# Approximate values from a learned model for possibly hypothetical materials (not calculations)

Calculations on ordered KGa₀.₅Al₀.₅Po₂ in I4̄, no. 82 with ML-r2SCAN yield an electronic contribution to the dielectric constant from r2SCAN of 7.23. Calculations on amorphous Hf37Si36Y27 oxynitride with 24% N with ML-r²SCAN with HSE06's shift (remark: a learned potential made the glass; this method failed a lab check) yield an estimated optical gap E_opt from Tauc extrapolation of 4.31 eV. Calculations on Be₅Ti₄Si₃ in P2, no. 3 with ML-r2SCAN yield an incompressibility of 150 GPa. With ML-r2SCAN, we obtain for ThNi7S16 in R-3 an estimated energy band gap of 0.00 eV. Calculations on the ZrSiTe–1L MoS₂ interface with ML-r²SCAN+rVV10 with HSE06 band edges (remark: this method failed a lab check) yield an E_c − E_F at the interface of 0.81 eV. Calculations on Fm-3m NaCl(100) on F-43m ScNiSb(100) with ML-r²SCAN+rVV10 with HSE06 band edges yield a valence band offset of NaCl with respect to ScNiSb of -5.55 eV. Calculations on the point defect F_O in columbite-type V₂ZnO₆ with ML-HSE06 (remark: further charges may be stable) yield a (1+/0) CTL above the VBM of 2.29 eV. With ML-r²SCAN and r²SCAN+rVV10, we obtain for NaAsS in Pca21 a static dielectric constant ε_0 of 9.4.